Output of a DFT surrogate for real and hypothetical materials (not simulated directly)

We ran ML-r2SCAN meta-GGA on TmAgS$_{2}$ (thulium silver sulfide) (space group P2$_{1}$2$_{1}$2$_{1}$) (remark: without LO-TO splitting) and found that its highest phonon wavenumber at q = 0 (without LO–TO splitting) is 332 1/cm.
When the CaSiP$_{2}$ (1 0 0) surface (space group Fdd2) (from the bulk band edges) is calculated with ML-HSE06 hybrid DFT, the ionisation energy is 5.1 eV.
We ran ML-r2SCAN meta-GGA on the Ca-Ba-Y compound Ca$_{2}$BaY (space group Imm2) and found that its plasma frequency ω$_{p}$ is 1.6 eV.
When the (1 1 2) surface of K-Fe-Co-Ni compound K$_{2}$Fe$_{9}$Co$_{2}$Ni$_{3}$ (space group P4mm) is calculated with ML-r2SCAN meta-GGA, the workfunction is 3.2 eV.